Crystal	Theory	Remark	VBO (film relative to the substrate) [eV]
As2Te3(001)/InSe(0001) (P-6m2) heterojunction	ML-r2SCAN+rVV10 with HSE06 band edges	-	0.83
HfO2(010) (Pbca)/Ag2SiO3(010) heterojunction	ML-r2SCAN+rVV10 with HSE06 band edges	-	-1.38
AlInP2(100) [zincblende (110)]/CaSe(100) heterojunction, coincidence cell 2	ML-r2SCAN+rVV10 with HSE06 band edges	-	0.40
RbPrSe2(10-11)/KHoS2(0001) heterojunction	ML-r2SCAN+rVV10 with HSE06 band edges	4f levels left out	-0.48
P63/mmc MnTe(0001) on P-6m2 InSe(0001)	ML-r2SCAN+rVV10 with HSE06 band edges	-	0.01
AgScO2(11-20)/hexagonal BN(0001) heterojunction	ML-r2SCAN+rVV10 with HSE06 band edges	-	1.28
Ca2Ta2O7(100)/SnO2(110) heterojunction, coincidence cell 3	ML-r2SCAN+rVV10 with HSE06 band edges	-	2.14
Bi2Se3(0001)/ZnTe(100) heterojunction	ML-r2SCAN+rVV10 with HSE06 band edges	-	-1.13
Cs2Se3(110)/Te3SeO8(001) heterojunction	ML-r2SCAN+rVV10 with HSE06 band edges	-	2.11
zinc-blende BN(100)/TlCl(110) heterojunction	ML-r2SCAN+rVV10 with HSE06 band edges	-	0.02
I4/mmm Ba2HfS4(001) on P-3m1 HfSe2(0001)	ML-r2SCAN+rVV10 with HSE06 band edges	-	0.31
InGaP2(112) [zincblende (110)]/AlAs(110) heterojunction	ML-r2SCAN+rVV10 with HSE06 band edges	-	0.22
AgBr(100)/tetragonal BaTiO3(110) heterojunction, coincidence cell 3	ML-r2SCAN+rVV10 with HSE06 band edges	-	1.17
I-42d AgAlTe2(103) on P63/mmc MoTe2(0001)	ML-r2SCAN+rVV10 with HSE06 band edges	-	-0.31
Y2O3(110)/tetragonal GeO2(110) heterojunction, coincidence cell 2	ML-r2SCAN+rVV10 with HSE06 band edges	-	0.66
Pmc21 ScAlN2(110) [wurtzite (10-10)] on I23 Bi12GeO20(110)	ML-r2SCAN+rVV10 with HSE06 band edges	-	0.78
P-4m2 InGaP2(112) [zincblende (110)] on Fm-3m CaTe(100)	ML-r2SCAN+rVV10 with HSE06 band edges	-	-0.09
SrSi6N8(010)/BaGeO3(001) heterojunction	ML-r2SCAN+rVV10 with HSE06 band edges	-	2.58
Sc2S3(001)/MoSe2(0001) heterojunction	ML-r2SCAN+rVV10 with HSE06 band edges	-	-0.32
Ba2OTe(001)/trigonal Si3N4(10-10) heterojunction, coincidence cell 2	ML-r2SCAN+rVV10 with HSE06 band edges	-	1.25
Er2O2Se(01-11)/hexagonal MoTe2(0001) heterojunction	ML-r2SCAN+rVV10 with HSE06 band edges	4f levels left out	-0.01
FeAs2(010)/GeS(100) heterojunction	ML-r2SCAN+rVV10 with HSE06 band edges	-	-0.44
HfGeO4(001)/AgScSe2(0001) heterojunction	ML-r2SCAN+rVV10 with HSE06 band edges	-	-4.83
PbS(100)/YOF(0001) heterojunction	ML-r2SCAN+rVV10 with HSE06 band edges	-	3.00